Estimates for ideal, clean interfaces

We ran surrogate r2SCAN+rVV10 on chromium(110) in contact with beryllium aluminate (101) (remark: this method failed a lab check: a work of adhesion's change between two substrates) and found that its interfacial cleavage energy is 1.57 J m-2. We ran surrogate r2SCAN+rVV10 on terbium monotelluride (100)/TaRu(101) and found that its work of separation (WoS) is 2.01 J m-2.